Estimated by a model fitted to DFT

When Hf on Zn's site next to interstitial Zn in zinc-blende ZnSe [F-43m] is calculated with ML-hybrid DFT (HSE06), the pair binding energy for Hf<sub>Zn</sub><sup>••</sup> + Zn<sub>i</sub><sup>••</sup> ⇌ (Hf<sub>Zn</sub>-Zn<sub>i</sub>)<sup>••••</sup> (energy released on pairing) is -1.35 eV.
We ran estimated hybrid DFT (HSE06) on a complex of substitutional Pd and substitutional Al in elemental silicon and found that its pair binding energy for Al<sub>Si</sub>′ + Pd<sub>Si</sub><sup>••</sup> ⇌ (Al<sub>Si</sub>-Pd<sub>Si</sub>)<sup>•</sup> (energy released on pairing) is 1.25 eV.